Task: estimate the ML-r2SCAN result for Al$_{6}$CaBa$_{2}$S$_{12}$ in P2$_{1}$, #4 (at 300 kelvin).
Answer: upper cut-off frequency enclosing 90% of the integrated spectral thermal conductivity κ(ω) 268 cm^-1

Task: estimate the ML-r2SCAN result for Ba6Sr2Ca3O13 in Cmm2 (at 300 K).
Answer: upper cut-off frequency enclosing 90% of the integrated spectral thermal conductivity κ(ω) 249 cm^-1

Q: What does ML-r2SCAN+U give for ScFeCa$_{2}$O$_{5}$ in Cmc2$_{1}$, #36 (at 300 kelvin)?
A: The upper cut-off frequency enclosing 90% of the integrated spectral thermal conductivity κ(ω) is 273 cm^-1.

Task: estimate the ML-r2SCAN result for Al$_{2}$MnSeS$_{3}$ in P1, #1 (at 300 kelvin).
Answer: upper cut-off frequency enclosing 90% of the integrated spectral thermal conductivity κ(ω) 92 cm^-1

Q: What does ML-r2SCAN+U give for Ni$_{2}$S$_{3}$O$_{8}$ in C2/c, #15 (at 300 kelvin)?
A: The upper cut-off frequency enclosing 90% of the integrated spectral thermal conductivity κ(ω) is 171 cm^-1.

Q: What does ML-r2SCAN+rVV10 give for MgCl2 in Pnnm (at 300 K)?
A: The upper cut-off frequency enclosing 90% of the integrated spectral thermal conductivity κ(ω) is 201 cm^-1.

Q: What does ML-r2SCAN give for Nd$_{2}$RbSbS$_{4}$ in Cmcm, #63 (at 300 kelvin)?
A: The upper cut-off frequency enclosing 90% of the integrated spectral thermal conductivity κ(ω) is 124 cm^-1.

Q: What does ML-r2SCAN+rVV10 give for Ag$_{3}$Cs$_{2}$GeP$_{9}$ in Pna2$_{1}$, #33 (at 300 kelvin)?
A: The upper cut-off frequency enclosing 90% of the integrated spectral thermal conductivity κ(ω) is 101 cm^-1.

Q: What does ML-r2SCAN give for ZnH$_{2}$P$_{2}$O$_{7}$ in P1, #1 (at 300 kelvin)?
A: The upper cut-off frequency enclosing 90% of the integrated spectral thermal conductivity κ(ω) is 165 cm^-1.

Q: What does ML-r2SCAN give for Ca$_{3}$Na$_{4}$Si$_{2}$N$_{6}$ in C2/m, #12 (at 300 kelvin)?
A: The upper cut-off frequency enclosing 90% of the integrated spectral thermal conductivity κ(ω) is 330 cm^-1.

Task: estimate the ML-r2SCAN+rVV10 result for ZnY$_{2}$S$_{4}$ thiospinel (at 300 kelvin).
Answer: upper cut-off frequency enclosing 90% of the integrated spectral thermal conductivity κ(ω) 112 cm^-1

Task: estimate the ML-r2SCAN result for CuAl2Cr3O8 in Cmc21 (at 300 K).
Answer: upper cut-off frequency enclosing 90% of the integrated spectral thermal conductivity κ(ω) 280 cm^-1

Q: What does ML-r2SCAN give for Hf$_{3}$InF$_{15}$ in R-3c, #167 (at 300 kelvin)?
A: The upper cut-off frequency enclosing 90% of the integrated spectral thermal conductivity κ(ω) is 186 cm^-1.

Task: estimate the ML-r2SCAN+rVV10 result for PbBa$_{2}$S$_{2}$Se$_{2}$ in P2$_{1}$/m, #11 (at 300 kelvin).
Answer: upper cut-off frequency enclosing 90% of the integrated spectral thermal conductivity κ(ω) 100 cm^-1

Task: estimate the ML-r2SCAN+rVV10 result for InScBa$_{3}$Se$_{6}$ in R-3c, #167 (at 300 kelvin).
Answer: upper cut-off frequency enclosing 90% of the integrated spectral thermal conductivity κ(ω) 109 cm^-1

Task: estimate the ML-r2SCAN result for PuRbP$_{2}$S$_{7}$ in P2$_{1}$/c, #14 (at 300 kelvin).
Answer: upper cut-off frequency enclosing 90% of the integrated spectral thermal conductivity κ(ω) 85 cm^-1